Surrogate-model predictions

At the surrogate HSE06 level, a complex of a hydrogen interstitial and phosphorus at the silicon position in quartz (silica) [#154] shows a binding energy Eb for Fermi level at the conduction band minimum (isolated defects minus complex) of 0.09 eV.
According to ML-predicted HSE06, a complex of fluorine at the silicon position and aluminum at the carbon position in 3C-silicon carbide [#216] has a binding energy Eb for (Al_C–F_Si)^2+ formed from Al_C^1+ + F_Si^1+ (isolated defects minus complex) of 3.37 eV.
According to ML-estimated HSE06, a complex of an oxygen interstitial and cadmium at the indium position in zinc-blende indium phosphide [#216] has a binding energy Eb for (Cd_In–O_i)^1- formed from Cd_In^1- + O_i^0 (isolated defects minus complex) of 0.01 eV.
At the ML-estimated HSE06 level, a complex of a vanadium interstitial and a carbon interstitial in baddeleyite (zirconia) shows a binding energy Eb for (C_i–vanadium_i)^6+ formed from C_i^4+ + vanadium_i^2+ (isolated defects minus complex) of -1.04 eV.
According to ML-estimated HSE06, a complex of zinc at the hafnium position and silicon at the oxygen position in HfZrO4 (HZO) [#7] (ordered alloy structure) has a binding energy Eb for neutral pair from neutral constituents (isolated defects minus complex) of 6.37 eV.
At the surrogate HSE06 level, a complex of magnesium at the beryllium position and arsenic at the oxygen position in bromellite (beryllium oxide) shows a binding energy Eb for Fermi level at the conduction band minimum (isolated defects minus complex) of 0.02 eV.
At the ML-estimated HSE06 level, Na on Ga's site next to Y on Ga's site in zinc-blende GaAs [F-43m] shows a binding energy Eb for (Na_Ga–Y_Ga)^0 formed from Na_Ga^0 + Y_Ga^0 (isolated defects minus complex) of 0.15 eV.
According to estimated HSE06, the chromium–vacancy pair in silicon-I has a binding energy Eb for Fermi level in the middle of the gap (isolated defects minus complex) of 2.12 eV.
According to estimated HSE06, a complex of a hydrogen interstitial and boron at the hafnium position in monoclinic hafnium oxide [#14] has a binding energy Eb for (B_Hf–H_i)^1+ formed from B_Hf^0 + H_i^1+ (isolated defects minus complex) of 1.03 eV.
At the surrogate HSE06 level, a complex of an oxygen interstitial and palladium at the silicon position in zinc-blende SiGe (ordered alloy structure) shows a binding energy Eb for Fermi level at the conduction band minimum (isolated defects minus complex) of 0.29 eV.
According to ML-predicted HSE06, a complex of scandium at the boron position and silver at the boron position in c-boron arsenide has a binding energy Eb for (Ag_B–Sc_B)^1- formed from Ag_B^1- + Sc_B^0 (isolated defects minus complex) of 0.26 eV.
At the ML-predicted HSE06 level, a complex of magnesium at the hafnium position and lanthanum at the silicon position in hafnon (hafnium silicate) shows a binding energy Eb for (La_Si–Mg_Hf)^3- formed from La_Si^1- + Mg_Hf^2- (isolated defects minus complex) of -0.4 eV.